Estimated by a model fitted to DFT

{"formula": "Pm3̄m ScPt(111)/Fm3̄m PtIn₂(111) interface", "xc": "surrogate r2SCAN+rVV10", "work of separation [J/m²]": 2.58}
{"formula": "R3̄m Bi₂Se₃(0001)/Immm Li₂PdO₂(001) interface", "xc": "surrogate r2SCAN+rVV10", "work of separation [J/m²]": 0.39}
{"formula": "P3̄m1 Ag₂F(011̄1)/P3̄m1 PtTe₂(0001) interface", "xc": "surrogate r2SCAN+rVV10", "work of separation [J/m²]": 0.78}
{"formula": "Pm3̄m Ni₃Si(100)/I4₁/amd YSi₂(001) interface", "xc": "surrogate r2SCAN+rVV10", "work of separation [J/m²]": 4.42}